A fitted model's guesses for real and hypothetical materials (not calculations)

amorphous Al80Ta20 oxide by an ML model of a learned potential => density 4.31 g/cm^3